Approximate values from a learned model for materials that may not exist.

junction between β-Al1.5In0.25Ga0.25O3 and β-In0.25Al0.75GaO3 on a (010) β-In0.25Ga1.75O3 substrate by an ML model of a dielectric-dependent hybrid + SOC (remark: this method failed a lab check) => electron barrier from the first layer into the second -0.43 eV
junction between LaScO3 and CaSn0.5Hf0.5O3 on a (001) SrTiO3 substrate by an ML model of a dielectric-dependent hybrid + SOC (remark: this method failed a lab check) => electron barrier from the first layer into the second -0.03 eV
junction between NaSbO3 and LaLu0.75Al0.25O3 on a (001) LaInO3 substrate by an ML model of a dielectric-dependent hybrid + SOC (remark: this method failed a lab check) => electron barrier from the first layer into the second 3.95 eV
junction between KNbO3 and SrSn0.5Hf0.5O3 on a (001) Ba0.5Pb0.5Hf0.5Ti0.5O3 substrate by an ML model of a dielectric-dependent hybrid + SOC (remark: this method failed a lab check) => electron barrier from the first layer into the second 3.25 eV